Values estimated by a neural network (not first-principles results)

With ML-DFT (r2SCAN), we obtain for intermetallic SrCaCu9Ir3 (C2/m) a plasma energy ħω_p of 3.42 eV.
Calculations on intermetallic PdMg8 (P6/mmm) with ML-DFT (r2SCAN) yield a plasma energy ħω_p of 5.64 eV.
With ML-DFT (r2SCAN), we obtain for ZrSb4Pd (Pmm2) a plasma energy ħω_p of 3.36 eV.
With ML-DFT (r2SCAN), we obtain for intermetallic Zr2Mg2Ru (Cmmm) a plasma energy ħω_p of 3.96 eV.